A fitted model's guesses (not calculations):

ML-r²SCAN+rVV10 predicts that CuLi₄I₅ [R3m] has a hole effective mass along the c axis of 13.3 m_0.